Estimates, from a fitted model

Columns: ML-estimated band gap [eV]; ML-estimated melting temperature [K]
Hg3P2: 0.66 666
CdTe3P: 1.48 864
IrCrSe3: 0.53 1476
BiInS5Sr2: 2.14 1312
K0.1Na0.9AsS2: 2.32 692
GaAs0.07Sb0.93: 0.66 965
LiZnAs0.8P0.2: 1.56 1371
GeHSe4Tb: 2.01 1004
FeNa4O12Rh6: 1.41 1506
CsYCdS0.6Se2.4: 2.63 1409
K0.1Na0.9Mg2P3O10: 7.85 1308
AuSe3S4.5O4.5F3: 2.00 433
Br12Sm2Zn3: 4.37 704
Bi2Te0.26Se2.74: 0.35 960
As0.95P0.05: 0.70 791
AgCu2Se4V (Fddd): 1.05 1075
Sr6Se5S0.6Te0.4: 3.62 2089
Lu0.1Nd0.9VO4: 3.59 2013
LaS3Sm: 2.16 1934
TmAg3Te3: 0.56 1204
AlCuLa3O7: 2.36 2105
Ca3Ag2(GeS4)2: 2.71 1232
FeLiSe2: 0.64 1049
BaNaScSe3: 2.29 1493
NaNb3O12Sb4: 2.84 1256
GeV0.78Nb1.22O6: 1.61 1665
CsO12Ta3W2: 1.70 1901
Sr0.06LiBi2.94Br2O4: 2.98 1045
AgK5O27V6: 1.57 734
Cs2HfBr6: 4.20 1123
Ba2HfMnO6: 2.37 2421
Cu2BeSn0.21Si0.79S4: 2.70 1355